# Approximate values from a learned model for known or invented materials (not first-principles results)

ML SnSe2 on an Al (111) electrode; ML-r2SCAN+rVV10 with HSE06 band edges (remark: this method failed a lab check); E_c − E_F at the interface: 0.43 eV
monolayer MoS2 on Hf(10-10); ML-r2SCAN+rVV10 with HSE06 band edges (remark: this method failed a lab check); E_c − E_F at the interface: 0.98 eV
ML MoSSe (Se side down) on a ZrSiS electrode; ML-r2SCAN+rVV10 with HSE06 band edges (remark: this method failed a lab check); E_c − E_F at the interface: 1.25 eV
monolayer InSe on Ru(11-20); ML-r2SCAN+rVV10 with HSE06 band edges (remark: this method failed a lab check); E_c − E_F at the interface: 1.03 eV